## cobalt nickel boride CoNiB<sub>4</sub> [P2/m]
ML-DFT-HSE06 results
estimated band gap E<sub>g</sub>: 0.00 eV

## PbMg<sub>8</sub>Si<sub>7</sub>F<sub>48</sub> [R-3]
ML-QSGW results
estimated band gap E<sub>g</sub>: 10.39 eV